A machine-learned model estimated all of the following values to approximate the stated functional; they are not calculations or measurements. Some random noise has been added.

We report the estimated HSE06 pairing energy (isolated neutral defects minus neutral pair, positive if bound) for the 1NN complex of one P atom in place of a host S atom with an extra Sc atom between lattice sites in ZnS as 4.32 eV.
Estimated r2SCAN segregation energy per dopant atom for substitutional B at the interface of Si3Ge(001) with an overlayer of amorphous Al2O3 (remark: an idealized interface; a learned potential made the glass): -0.24 eV.
The entry for Re on the Al sublattice and interstitial Ni in adjacent positions in the Al2O3 (C2/m) lattice records the estimated HSE06 complex binding energy (sum of the two neutral formation energies minus that of the neutral pair) as 1.7 eV.
The estimated r2SCAN+rVV10 relaxed work of separation (impurity left on the energetically preferred surface) for TiN(001) on Si-ended V3Si(111) (A15 structure) with 1.1e15 atoms/cm² of H between them (remark: this method has passed no lab check, and failed one on pairs that react) is 1.29 J/m2.
The entry for the Zn(0001)/AlF3(11-20) (rhombohedral trifluoride structure) boundary decorated with 1/4 ML of P (remark: this method failed a lab check: a work of adhesion's change between two substrates) records the estimated r2SCAN+rVV10 relaxed separation work as 0.3 J/m².
[estimated HSE06] The defect-pair binding energy for CdTe containing the Mg_Cd substitutional defect and the Ag_Cd substitutional defect as nearest neighbours (remark: all defects neutral) is about 0.34 eV.
For a complex of substitutional In on the Ge site and Fe at a site normally held by Ge at nearest-neighbour separation in Ge (remark: all defects neutral), the pairwise binding energy at the estimated HSE06 level of theory is 0.0 eV.
Note on a single Bi atom replacing S paired with W substituting for Zn at nearest-neighbour distance in zinc-blende ZnS: binding energy (neutral pair relative to its separate neutral parts, positive if bound) with estimated HSE06 is 3.8 eV.
